# Properties predicted by machine learning for real and hypothetical materials

amorphous Al61Ti39 oxide was studied in ML-r²SCAN (remark: a learned potential made the glass), where its static relative permittivity εr equals 15.
Within ML-r²SCAN, Si43N48H9 glass (density 2.348 g/cm³) (remark: a learned potential made the glass) is found to have a static relative permittivity εr of 7.3.
Within ML-r²SCAN, 64SnO2–22SiO2–14SrO glass (mol%) (remark: a learned potential made the glass) is found to have a static relative permittivity εr of 12.
Within ML-r²SCAN, Ti40Ta60 glass (density 2.853 g/cm³) (remark: a learned potential made the glass) is found to have a static relative permittivity εr of 18.
amorphous Ge42Si16S25Te17 was studied in ML-r²SCAN (remark: a learned potential made the glass), where its static relative permittivity εr equals 16.
Within ML-r²SCAN, amorphous Mg56Al33Au11 oxide (remark: a learned potential made the glass) is found to have a static relative permittivity εr of 10.
Within ML-r²SCAN, Ge17As20Se63 glass (remark: a learned potential made the glass) is found to have a static relative permittivity εr of 9.
Within ML-r²SCAN, Zr32Ge17Te32S19 glass (remark: a learned potential made the glass) is found to have a static relative permittivity εr of 22.
Within ML-r²SCAN, 77Ta2O5–17Y2O3–6Al2O3 glass (mol%) (remark: a learned potential made the glass) is found to have a static relative permittivity εr of 18.
Y27Se37Te36 glass was studied in ML-r²SCAN (remark: a learned potential made the glass), where its static relative permittivity εr equals 23.
31.6Ta2O5–40.8SiO2–27.6HfO2 glass (mol%) was studied in ML-r²SCAN (remark: a learned potential made the glass), where its static relative permittivity εr equals 12.
Within ML-r²SCAN, Si0.63B0.22Y0.15O0.946N0.58 glass (remark: a learned potential made the glass) is found to have a static relative permittivity εr of 7.4.
amorphous Ti40Te60 was studied in ML-r²SCAN (remark: a learned potential made the glass), where its static relative permittivity εr equals 22.
66B2O3–26Ga2O3–8P2O5 glass (mol%) was studied in ML-r²SCAN (remark: a learned potential made the glass), where its static relative permittivity εr equals 5.0.
Within ML-r²SCAN, 52.4Al2O3–27SiO2–14.3HfO2–6.3La2O3 glass (mol%) (remark: a learned potential made the glass) is found to have a static relative permittivity εr of 10.
Within ML-r²SCAN, amorphous Si55B32Zr13 oxide (remark: a learned potential made the glass) is found to have a static relative permittivity εr of 4.8.
Within ML-r²SCAN, Ge15Si62Se23 glass (remark: a learned potential made the glass) is found to have a static relative permittivity εr of 13.
48WO3–24ZrO2–16ZnO–12BaO glass (mol%) was studied in ML-r²SCAN (remark: a learned potential made the glass), where its static relative permittivity εr equals 13.
68.5SiO2–21ZrO2–10.5Lu2O3 glass (mol%) was studied in ML-r²SCAN (remark: a learned potential made the glass), where its static relative permittivity εr equals 8.
amorphous Ga71Ag18Mg11 oxide was studied in ML-r²SCAN (remark: a learned potential made the glass), where its static relative permittivity εr equals 12.
Within ML-r²SCAN, Si0.53Ca0.23B0.16Y0.08O1.37N0.187 glass (remark: a learned potential made the glass) is found to have a static relative permittivity εr of 8.
Within ML-r²SCAN, amorphous Ge37As4Te38Se21 (remark: a learned potential made the glass) is found to have a static relative permittivity εr of 20.
Within ML-r²SCAN, 70.1TiO2–29.9Nb2O5 glass (mol%) (remark: a learned potential made the glass) is found to have a static relative permittivity εr of 28.
As22In12Se66 glass was studied in ML-r²SCAN (remark: a learned potential made the glass), where its static relative permittivity εr equals 14.